Estimated by a model fitted to DFT

* cubic diamond (C), F on C's site next to interstitial Li: ML-predicted HSE06 energy released by the reaction F_C(-1) + Li_i(+1) → F_C–Li_i(0) 4.3 eV
* β-Ga2O3, Sb_Ga-V_O complex: ML-estimated HSE06 (remark: shallow levels aren't counted) +2/+1 level relative to the VBM 3.29 eV
* HfSiO4 (I41/amd), migration of interstitial N, zircon-type, charge -1: surrogate HSE06 migration barrier 1.42 eV
* α-Al2O3, Zn_Al substitution beside barium replacing an aluminum atom: ML-predicted HSE06 (remark: shallow levels aren't counted) E(+1/0) − E_VBM 0.92 eV
* cubic Sc2O3 (Ia-3), nearest-neighbor pair of substitutional tungsten on the scandium sublattice and a calcium atom occupying a scandium site: surrogate HSE06 binding energy (positive if they attract) (Ca_Sc(-1) + W_Sc(+3) → Ca_Sc–W_Sc(+2)) 0.93 eV
* In2O3, -1 state of interstitially diffusing N, bixbyite: ML-estimated r2SCAN migration barrier 1.68 eV
* HfZrO4 (Pc), substitutional Ta on the Hf sublattice paired with Ta replacing a Zr atom, an ordered alloy: ML-estimated HSE06 (remark: shallow levels aren't counted) ε(-1/-3) above the valence band maximum 5.08 eV
* HfO2 (Pca21), Lu substituting for Hf paired with W on the Hf site: estimated HSE06 energy lowering upon pairing, Lu_Hf(-1) + W_Hf(+1) → Lu_Hf–W_Hf(0) 0.29 eV